Surrogate-model predictions

ML-predicted r2SCAN+rVV10 predicts that rhombohedral perovskite LaCuO3(01-12) on cubic Ir(111) has a work of interfacial separation of 3.23 J m-2.
ML-predicted r2SCAN+rVV10 predicts that cubic PtSn2(111) on cubic NaCl(110) (remark: this method failed a lab check: work of separation) has a work of interfacial separation of 0.34 J m-2.
ML-predicted r2SCAN+rVV10 predicts that tetragonal Mo5Ge3(110) on sulvanite-type Cu3VSe4(110) (remark: this method failed a lab check: work of separation) has a work of interfacial separation of 1.8 J m-2.
ML-predicted r2SCAN+rVV10 gives B2 HoHg(111) on 3C-Ag(100) a work of interfacial separation of 2.08 J m-2.
ML-predicted r2SCAN+rVV10 predicts that cubic Na2Se(110) on orthorhombic LaLuO3(100) has a work of interfacial separation of 0.82 J m-2.
ML-predicted r2SCAN+rVV10 predicts that trigonal MgBe2N2(0001) on cubic Mg2Si(111) has a work of interfacial separation of 0.55 J m-2.
ML-predicted r2SCAN+rVV10 gives tetragonal LaCuOSe(100) on hexagonal PrBr3(10-10) a work of interfacial separation of 0.39 J m-2.
ML-predicted r2SCAN+rVV10 predicts that rutile-type RuO2(101) on rhombohedral CaCN2(01-12) (remark: this method failed a lab check: work of separation) has a work of interfacial separation of 0.96 J m-2.
ML-predicted r2SCAN+rVV10 gives body-centered cubic W(100) on tetragonal ZnSiAs2(110) (remark: this method failed a lab check: work of separation) a work of interfacial separation of 3.33 J m-2.
ML-predicted r2SCAN+rVV10 predicts that CrSi2-type NbGe2(0001) on α-GaF3(0001) (remark: this method failed a lab check: work of separation) has a work of interfacial separation of 1.58 J m-2.
ML-predicted r2SCAN+rVV10 predicts that P-4m2 InGaP2(100) [zincblende (110)] on P4/nmm PbBrF(001) has a work of interfacial separation of 0.21 J m-2.
ML-predicted r2SCAN+rVV10 predicts that Pm-3m ThTe(111) on I4/mcm CuAl2(110) has a work of interfacial separation of 2.18 J m-2.
ML-predicted r2SCAN+rVV10 predicts that monoclinic V2O5(001) on cubic HfO2(111) has a work of interfacial separation of 0.5 J m-2.
ML-predicted r2SCAN+rVV10 predicts that monoclinic SrGa4O7(100) on orthorhombic RuAs2(010) has a work of interfacial separation of 1.58 J m-2.
ML-predicted r2SCAN+rVV10 gives P63/mcm Ti5Si3(10-11) on P6/mmm MgB2(10-11) a work of interfacial separation of 3.21 J m-2.
ML-predicted r2SCAN+rVV10 gives B1 LiH(100) on tetragonal BiOF(001) a work of interfacial separation of 0.57 J m-2.
ML-predicted r2SCAN+rVV10 predicts that P-62m TaN(10-10) on C2/m MnPS3(001) (remark: this method failed a lab check: work of separation) has a work of interfacial separation of 1.83 J m-2.
ML-predicted r2SCAN+rVV10 predicts that P63/mmc Os(10-11) on Pm-3m BaMoO3(111) has a work of interfacial separation of 4.22 J m-2.
ML-predicted r2SCAN+rVV10 predicts that P63/mmc Ru(0001) on P21/c Ba2Bi2O5(011) (remark: this method failed a lab check: work of separation) has a work of interfacial separation of 1.3 J m-2.
ML-predicted r2SCAN+rVV10 predicts that hexagonal Ta2AlC(0001) on tetragonal MgSiAs2(100) (remark: this method failed a lab check: work of separation) has a work of interfacial separation of 3.19 J m-2.
ML-predicted r2SCAN+rVV10 gives L12-ordered CuAu3(100) on face-centered cubic Th(100) a work of interfacial separation of 3.31 J m-2.
ML-predicted r2SCAN+rVV10 gives Fm-3m Pd(110) on P4/mmm MnPt(001) a work of interfacial separation of 4.36 J m-2.
ML-predicted r2SCAN+rVV10 predicts that trigonal HfTe2(0001) on trigonal BaZnO2(10-10) (remark: this method failed a lab check: work of separation) has a work of interfacial separation of 0.42 J m-2.
ML-predicted r2SCAN+rVV10 predicts that the C54-type TiSi2(001)–Al3Sc(111) interface (remark: this method has passed no lab check, and failed one on pairs that react) has a work of separation (WoS) of 2.87 J m-2.